Estimated by a model fitted to DFT

cubic ErMg (100)/cubic MgAu (110) interface; ML-r2SCAN+rVV10; separation work: 2.2 J/m2
cubic ScSe (100)/cubic LaSe (100) interface; ML-r2SCAN+rVV10; separation work: 0.6 J/m2
Re(0001) on AlPO4(10−12) (berlinite structure); ML-r2SCAN+rVV10 (remark: this method failed a lab check: a work of adhesion's change between two substrates); ideal work of separation (W$_{sep}$): 1.02 J/m2
orthorhombic Cu$_{2}$SnTe$_{3}$ (010)/tetragonal Ti$_{2}$N (111) interface; ML-r2SCAN+rVV10; separation work: 2.42 J/m2